Estimated by a model fitted to DFT

4H-SiC (space group P6₃mc), nitrogen hopping between interstitial positions, 1+ charge state by ML-estimated r2SCAN meta-GGA => migration barrier 2.46 eV
Si (space group Fd-3m), Cu migration by the interstitial mechanism, diamond-cubic, charge +2 by ML-estimated r2SCAN meta-GGA => migration barrier 0.3 eV
monoclinic ZrO₂ (space group P2₁/c), chromium hopping between interstitial positions, 6+ charge state by ML-r2SCAN meta-GGA => migration barrier 2.09 eV
Si2N2O (space group Cmc21), S migration by the vacancy mechanism, orthorhombic, on N's site, paired with a vacancy of N, charge 0 by ML-estimated HSE06 hybrid DFT => migration barrier 4.93 eV
zircon-type HfSiO₄ (space group I4₁/amd), tungsten hopping between interstitial positions, 1+ charge state by surrogate HSE06 hybrid DFT => migration barrier 1.24 eV
anatase TiO₂ (space group I4₁/amd), indium hopping between interstitial positions, 1+ charge state by ML-estimated r2SCAN meta-GGA => migration barrier 0.86 eV
GaAs, chromium hopping between interstitial positions, neutral charge state by ML-HSE06 hybrid DFT => migration barrier 0.57 eV
β-Ga₂O₃ (space group C2/m), migration of the Li_Ga–V_Ga pair, 5- charge state by surrogate r2SCAN meta-GGA => migration barrier 1.66 eV
rock-salt TaC (space group Fm3̄m), migration of the Nb_C–V_C pair by ML-r2SCAN meta-GGA => migration barrier 4.23 eV
ZrSiO4 (space group I41/amd), Zn migration by the interstitial mechanism, zircon-type, charge 0 by ML-estimated r2SCAN meta-GGA => migration barrier 0.33 eV
hexagonal La₂O₃ (space group P3̄m1), tantalum hopping between interstitial positions, 5+ charge state by ML-estimated r2SCAN meta-GGA => migration barrier 1.94 eV
WSe2 (space group P63/mmc), Cr migration by the interstitial mechanism, bulk 2H, charge +1 by ML-r2SCAN meta-GGA => migration barrier 1.05 eV
zinc-blende BN (space group F4̄3m), platinum hopping between interstitial positions, 2+ charge state by ML-predicted r2SCAN meta-GGA => migration barrier 2.2 eV
GaSb, yttrium hopping between interstitial positions, 3+ charge state by estimated r2SCAN meta-GGA => migration barrier 1.34 eV